Every entry in this file is a machine-learned estimate of what the listed functional would return, not a calculated or measured result. Some random noise has been added.

[ML-estimated HSE06] The binding energy (drop in energy from two distant neutral defects to one neutral pair) for a pair of adjacent defects in In0.5Ga0.5As, with In and Ga in alternate (001) planes (the real alloy is mostly random) comprising P substituting for As and a single Ge atom replacing Ga is 0.43 eV.
Evaluating the relaxed work of separation (impurity left on the energetically preferred surface) for the W(110)/Ta2C(01-11) (anti-CdI2 structure) boundary decorated with 3.4 atoms of F per square nanometre (remark: not checked against measurements) with ML-estimated r2SCAN gives 1.9 J/m².
Note on an extra Li atom between lattice sites in the interfacial region of HfGe/Si(111) (remark: an idealized interface): segregation energy (minimum dopant energy over interface sites minus its energy within the semiconductor) with ML-estimated r2SCAN is about -0.1 eV.
The entry for the Sr5Ge3 (relaxed from COD 8101451)/Ge(110) heterointerface hosting Be on the Ge sublattice (remark: an idealized interface) records the ML-estimated r2SCAN interface segregation energy as about -0.6 eV.
What does ML-estimated HSE06 give for the defect-pair binding energy (all species neutral, positive for attraction) of the C_i defect immediately neighbouring Sc at an interstitial site in α-Al2O3? 5.71 eV.
ML-estimated HSE06 predicts the pair binding strength (energy by which the neutral pair lies below its separate neutral constituents) for the Al_Si substitutional defect and an extra Ru atom between lattice sites side by side in silicon to be about 1.93 eV.
This section concerns an extra B atom between lattice sites added to a vacancy decorated with four Ge on adjacent substitutional sites in silicon, whose sequential binding energy (energy with which the preformed neutral cluster holds one further neutral interstitial) in ML-estimated HSE06 is 7.15 eV.
The work of separation (relaxed, with the impurity staying on whichever surface gives the lower energy) for VC(110) (rock salt structure) covered first with S at 10.3 atoms per nm² and then with Sn(100) (remark: not checked against measurements), according to ML-estimated r2SCAN, is about 0.3 J/m2.
ML-estimated r2SCAN+rVV10 predicts the interfacial work of separation for the Sn(100)/wolframite-type ZnWO4(010) boundary decorated with 9.9 atoms of Cl per square nanometre (remark: this method failed a lab check: a work of adhesion's change between two substrates) to be 0.5 J/m².
Note on the NiAl(110)/TiB(210) (FeB structure) junction incorporating 0.57 ML of N (remark: this method has passed no lab check, and failed one on pairs that react): relaxed work of adhesion with ML-estimated r2SCAN+rVV10 is 1.9 J/m2.
Modelling Sb at a site normally held by C directly beside As on the C sublattice in SiC (F-43m) with ML-estimated HSE06, one finds that the defect-pair binding energy (all species neutral, positive for attraction) is -0.15 eV.
System: a defect pair in fluorite CaF2 with the Se_F substitutional defect next to the Cl-on-F substitution; functional: ML-estimated HSE06; association energy (energy released on pairing, with all species neutral): 0.1 eV.
This section concerns the Sb-on-Te substitution and Ta at an interstitial site in adjacent positions in the zinc-blende CdTe lattice, whose pair binding energy (neutral charge states, negative if unbound) in ML-estimated HSE06 is 2.0 eV.
Q: What is the ML-estimated r2SCAN relaxed interfacial work of separation for a layer of TiN(001) on a substrate of MnP-type PtSi(011) with Ti at a coverage of 1/2 ML sandwiched between them (remark: not checked against measurements)? A: 2.60 J/m2.
As for Cr(110) in contact with ZrN(110) (rock salt structure) across an interface containing 1.1e15 atoms/cm² of F (remark: this method has passed no lab check, and failed one on pairs that react), the relaxed separation work (lower of the values for leaving the impurity on the film or on the substrate) with ML-estimated r2SCAN+rVV10 comes out at 0.7 J/m².
The defect binding energy (pair and separate parts all uncharged, positive means bound) for one Ta atom in place of a host Ge atom immediately neighbouring interstitial Co in Ge, according to ML-estimated HSE06, is 1.3 eV.
Note on the Hf-on-Zn substitution immediately neighbouring the W interstitial in ZnSe (F-43m): pair binding energy (neutral charge states, negative if unbound) with ML-estimated HSE06 is about 1.5 eV.
